Q: What does ML-r2SCAN with HSE06's shift give for amorphous Nb$_{0.8}$Ca$_{0.2}$O$_{2.2}$ (remark: a learned potential made the glass; this method failed a lab check)?
A: The n at 633 nm is 2.083.

Q: What does ML-r2SCAN with HSE06's shift give for amorphous In$_{0.69}$Si$_{0.24}$Ge$_{0.07}$O$_{1.655}$ (remark: a learned potential made the glass; this method failed a lab check)?
A: The n at 633 nm is 1.923.

Q: What does ML-r2SCAN with HSE06's shift give for amorphous In$_{0.63}$Zn$_{0.37}$O$_{1.32}$ (remark: a learned potential made the glass; this method failed a lab check)?
A: The n at 633 nm is 2.165.

Q: What does ML-r2SCAN with HSE06's shift give for amorphous Zr$_{0.56}$Ti$_{0.38}$Si$_{0.06}$O$_{2}$ (remark: a learned potential made the glass; this method failed a lab check)?
A: The n at 633 nm is 2.234.

Task: estimate the ML-r2SCAN with HSE06's shift result for amorphous Bi55Ti25Ba11Si9 oxide (remark: a learned potential made the glass; this method failed a lab check).
Answer: n at 633 nm 2.229

Q: What does ML-r2SCAN with HSE06's shift give for amorphous SiBO$_{x}$N$_{y}$ (Si:B = 71:29, O:N = 42:58) (remark: a learned potential made the glass; this method failed a lab check)?
A: The n at 633 nm is 1.777.

Task: estimate the ML-r2SCAN with HSE06's shift result for amorphous Ni50Ge28Hf22 oxynitride with 46% N (remark: a learned potential made the glass; this method failed a lab check).
Answer: n at 633 nm 2.253

Q: What does ML-r2SCAN with HSE06's shift give for amorphous BHfZnMgO$_{x}$N$_{y}$ (B:Hf:Zn:Mg = 40:27:24:9, O:N = 60:40) (remark: a learned potential made the glass; this method failed a lab check)?
A: The n at 633 nm is 2.038.

Task: estimate the ML-r2SCAN with HSE06's shift result for amorphous Ni86La14 oxide (remark: a learned potential made the glass; this method failed a lab check).
Answer: n at 633 nm 2.067

Task: estimate the ML-r2SCAN with HSE06's shift result for amorphous B$_{0.62}$Ca$_{0.38}$O$_{1.31}$ (remark: a learned potential made the glass; this method failed a lab check).
Answer: n at 633 nm 1.638

Q: What does ML-r2SCAN with HSE06's shift give for amorphous Al61Ni24Si15 oxide (remark: a learned potential made the glass; this method failed a lab check)?
A: The n at 633 nm is 1.715.

Q: What does ML-r2SCAN with HSE06's shift give for amorphous Nb$_{0.54}$La$_{0.27}$Ti$_{0.19}$O$_{2.135}$ (remark: a learned potential made the glass; this method failed a lab check)?
A: The n at 633 nm is 2.168.

Task: estimate the ML-r2SCAN with HSE06's shift result for amorphous Hf$_{0.89}$Lu$_{0.11}$O$_{1.945}$ (remark: a learned potential made the glass; this method failed a lab check).
Answer: n at 633 nm 2.080

Q: What does ML-r2SCAN with HSE06's shift give for amorphous B$_{0.47}$Bi$_{0.33}$Ta$_{0.2}$O$_{1.7}$ (remark: a learned potential made the glass; this method failed a lab check)?
A: The n at 633 nm is 2.027.

Q: What does ML-r2SCAN with HSE06's shift give for amorphous Sn$_{0.42}$Al$_{0.38}$Ge$_{0.15}$Ga$_{0.05}$O$_{1.785}$ (remark: a learned potential made the glass; this method failed a lab check)?
A: The n at 633 nm is 1.889.

Task: estimate the ML-r2SCAN with HSE06's shift result for amorphous Ta51Pd34Bi15 oxide (remark: a learned potential made the glass; this method failed a lab check).
Answer: n at 633 nm 2.184

Q: What does ML-r2SCAN with HSE06's shift give for amorphous Si–B–C–N (22 at.% Si, 53 at.% B, 12 at.% C and 13 at.% N, 2.659 g/cc) (remark: a learned potential made the glass; this method failed a lab check)?
A: The n at 633 nm is 3.28.

Q: What does ML-r2SCAN with HSE06's shift give for amorphous Zn28Hf25Mg25Ga22 oxide (remark: a learned potential made the glass; this method failed a lab check)?
A: The n at 633 nm is 1.918.

Task: estimate the ML-r2SCAN with HSE06's shift result for amorphous Al43B23Ni22Zr12 oxide (remark: a learned potential made the glass; this method failed a lab check).
Answer: n at 633 nm 1.777

Q: What does ML-r2SCAN with HSE06's shift give for amorphous Si56Ca44 oxynitride with 25% N (remark: a learned potential made the glass; this method failed a lab check)?
A: The n at 633 nm is 1.747.

Task: estimate the ML-r2SCAN with HSE06's shift result for amorphous B38N44H14C4 at 2.497 g/cm³ (remark: a learned potential made the glass; this method failed a lab check).
Answer: n at 633 nm 2.076

Task: estimate the ML-r2SCAN with HSE06's shift result for amorphous Zn56Ga21S12In11 oxide (remark: a learned potential made the glass; this method failed a lab check).
Answer: n at 633 nm 1.914

Task: estimate the ML-r2SCAN with HSE06's shift result for amorphous Ta47Y35Hf11Al7 oxide (remark: a learned potential made the glass; this method failed a lab check).
Answer: n at 633 nm 2.049

Task: estimate the ML-r2SCAN with HSE06's shift result for amorphous 25.6P2O5–20.8Nb2O5–40TiO2–13.6Al2O3 (mol%) (remark: a learned potential made the glass; this method failed a lab check).
Answer: n at 633 nm 1.886

Q: What does ML-r2SCAN with HSE06's shift give for amorphous Si-H-N-C (22 at.% H, 21 at.% N and 16 at.% C, balance Si, 2.032 g/cc) (remark: a learned potential made the glass; this method failed a lab check)?
A: The n at 633 nm is 2.143.

Q: What does ML-r2SCAN with HSE06's shift give for amorphous Si$_{0.93}$Hf$_{0.07}$O$_{2}$ (remark: a learned potential made the glass; this method failed a lab check)?
A: The n at 633 nm is 1.498.

Task: estimate the ML-r2SCAN with HSE06's shift result for amorphous Ge$_{0.68}$Ta$_{0.32}$O$_{2.16}$ (remark: a learned potential made the glass; this method failed a lab check).
Answer: n at 633 nm 1.801

Task: estimate the ML-r2SCAN with HSE06's shift result for amorphous Zn41Sn27Ge28In4 oxide (remark: a learned potential made the glass; this method failed a lab check).
Answer: n at 633 nm 1.961

Task: estimate the ML-r2SCAN with HSE06's shift result for amorphous W–N (90 at.% W and 10 at.% N, 2.439 g/cc) (remark: a learned potential made the glass; this method failed a lab check).
Answer: n at 633 nm 2.78

Task: estimate the ML-r2SCAN with HSE06's shift result for amorphous La$_{0.6}$Bi$_{0.4}$O$_{1.5}$ (remark: a learned potential made the glass; this method failed a lab check).
Answer: n at 633 nm 2.192

Task: estimate the ML-r2SCAN with HSE06's shift result for amorphous Si$_{0.35}$Ge$_{0.27}$Al$_{0.26}$B$_{0.12}$O$_{1.81}$ (remark: a learned potential made the glass; this method failed a lab check).
Answer: n at 633 nm 1.550

Task: estimate the ML-r2SCAN with HSE06's shift result for amorphous SiYO$_{x}$N$_{y}$ (Si:Y = 74:26, O:N = 88:12) (remark: a learned potential made the glass; this method failed a lab check).
Answer: n at 633 nm 1.692